Machine-learning estimates for known or invented materials (not first-principles results)

Calculations on NiZrCl6 (P-31m) with ML-r2SCAN+U+rVV10 shifted to the HSE06 gap yield an index of refraction along c at a wavelength of 589 nm of 2.0. Calculations on Ba2SnSe3F2 (Pnma) with ML-r2SCAN+rVV10 shifted to the HSE06 gap yield an index of refraction along c at a wavelength of 589 nm of 2.4. Calculations on Cu2CdSiSeTe3 (Cm, no. 8) with ML-r2SCAN shifted to the HSE06 gap yield an index of refraction along c at a wavelength of 589 nm of 3.6. With ML-r2SCAN shifted to the HSE06 gap, we obtain for Rb2SnF4 (I-4, no. 82) an index of refraction along c at a wavelength of 589 nm of 1.6.